GeP in C2/m, Si on P's site | ML-r²SCAN+rVV10 with HSE06 band edges (remark: further charges may be stable) | (1−/0) charge transition level above the VBM 0.05 eV
Nb3Ge/GaN(000-1) Schottky contact | ML-r2SCAN | areal energy density of the interface 0.66 J m⁻²
amorphous SiO2/HfO2 with a mixed-oxide dipole layer (75% In, 25% Lu) | ML-r2SCAN (remark: a learned potential made the glass; this method failed a lab check; the HfO2 is largely crystalline) | Vth change -0.159 V
amorphous ZrYOx (Zr:Y = 59:41) | ML-r2SCAN (remark: a learned potential made the glass) | dielectric constant κ (static) 21.9
P63/mmc K3As(0001) on R-3m BaSiF6(11-20), fit 2 | ML-r²SCAN+rVV10 (remark: this method failed a lab check) | work of separation 0.28 J m⁻²
La6GeAs3P2 in #12 | ML-r2SCAN | ΔHf -1.62 eV/atom
YIr2/H-terminated diamond(110) Schottky contact | ML-r2SCAN | areal energy density of the interface 0.91 J m⁻²
CoSiF6 in P-1 | ML-r²SCAN+U (remark: without LO-TO splitting) | maximum zone-center phonon frequency (no LO-TO splitting) 772 cm^-1